Estimates, from a fitted model

# ML-estimated formation enthalpy [eV per atom]
Fe₆CuMn₂S₉ | -0.65
YbNi₃ | -0.33
Lu3AlO6 (Cmc21) | -3.79
Co₂FePb (Fm-3m, cubic) | 0.12
Rb₃P₅O₉ | -2.24
KICl₂O₂ | -1.02
CaAs₈ | -0.28
Ce₂YFe₁₇Ni₂ | -0.08
platinum(II) bromide | -0.32
Ta₃Cl₇ | -1.40
Er₂(WO₄)₃ | -2.75
Ca2Sb2O3 | -2.18
Pt₃Pd | -0.01
MnHBrO | -1.41
Li₂PdCl₄ | -1.53
HfTl (R-3m, rhombohedral) | -0.15